Estimated by a model fitted to DFT

We ran ML-r2SCAN+rVV10 on cubic ZrO2(111) on a rhombohedral MoS2(0001) substrate and found that its work of separation is 0.38 J/m². When Pmmn Cu3Al(001) on Fm-3m K2Te(111) is calculated with ML-r2SCAN+rVV10 (remark: this method failed a lab check: work of separation), the work of separation is 0.48 J/m². When trigonal Sc2C(0001) on an orthorhombic InS(010) substrate is calculated with ML-r2SCAN+rVV10 (remark: this method failed a lab check: work of separation), the work of separation is 3.3 J/m². We ran ML-r2SCAN+rVV10 on C15 YRh2(100) on a tetragonal Fe2B(211) substrate and found that its work of separation is 3.44 J/m². When oP10-CrB4(101) on a cubic ScPt(111) substrate is calculated with ML-r2SCAN+rVV10, the work of separation is 2.83 J/m². When tetragonal Mo3B2(110) on a hexagonal AlB2(10-11) substrate is calculated with ML-r2SCAN+rVV10, the work of separation is 5.04 J/m². We ran ML-r2SCAN+rVV10 on cubic Ca(100) on a tetragonal ZrSiS(001) substrate and found that its work of separation is 1.37 J/m². We ran ML-r2SCAN+rVV10 on P63/mmc Ti2GaC(10-10) on I41md TaP(101) and found that its work of separation is 2.29 J/m². We ran ML-r2SCAN+rVV10 on Ca(111) on top of TaB(111) (remark: this method has passed no lab check, and failed one on pairs that react) and found that its work of separation is 2.41 J/m². When CrB-type TaB(010) on a rock-salt TbN(100) substrate is calculated with ML-r2SCAN+rVV10 (remark: this method failed a lab check: work of separation), the work of separation is 2.95 J/m². When hexagonal Mg(0001) on a tetragonal Ga2AsP(100) [zincblende (110)] substrate is calculated with ML-r2SCAN+rVV10 (remark: this method failed a lab check: work of separation), the work of separation is 1.19 J/m². When Pm-3m SrTl(100) on R-3m RbSmS2(11-20) is calculated with ML-r2SCAN+rVV10 (remark: this method failed a lab check: work of separation), the work of separation is 1.01 J/m². We ran ML-r2SCAN+rVV10 on orthorhombic Ba2ZnBi2(010) on a cubic ScN(100) substrate and found that its work of separation is 0.58 J/m². We ran ML-r2SCAN+rVV10 on orthorhombic Nb2B3(111) on a cubic TaC(100) substrate and found that its work of separation is 2.86 J/m². When hexagonal TaB2(10-12) on a cubic CuCl(110) substrate is calculated with ML-r2SCAN+rVV10 (remark: this method failed a lab check: work of separation), the work of separation is 2.03 J/m². When orthorhombic PtSi(011) on an antifluorite K2S(110) substrate is calculated with ML-r2SCAN+rVV10 (remark: this method failed a lab check: work of separation), the work of separation is 0.97 J/m². We ran ML-r2SCAN+rVV10 on cubic ScPd3(110) on a cubic ThN(111) substrate and found that its work of separation is 3.92 J/m². We ran ML-r2SCAN+rVV10 on bcc W(100) on an orthorhombic OsAs2(101) substrate (remark: this method failed a lab check: work of separation) and found that its work of separation is 4.45 J/m². We ran ML-r2SCAN+rVV10 on cubic NdSe(100) on an orthorhombic CaSc2O4(001) substrate (remark: this method failed a lab check: work of separation) and found that its work of separation is 1.1 J/m². When orthorhombic GeSe(001) on a monoclinic SrNb2O6(010) substrate is calculated with ML-r2SCAN+rVV10, the work of separation is 0.43 J/m². We ran ML-r2SCAN+rVV10 on antiperovskite Sr3BiN(110) on a cubic LiBr(100) substrate and found that its work of separation is 0.39 J/m². We ran ML-r2SCAN+rVV10 on hexagonal Pd2Si(0001) on a tetragonal CoPt(100) substrate and found that its work of separation is 3.56 J/m². We ran ML-r2SCAN+rVV10 on CuPd(110) on top of TaC(001) (remark: this method has passed no lab check, and failed one on pairs that react) and found that its work of separation is 2.81 J/m². When P63/mmc Tm(10-11) on Pm-3n V3Sb(111) is calculated with ML-r2SCAN+rVV10, the work of separation is 3.25 J/m².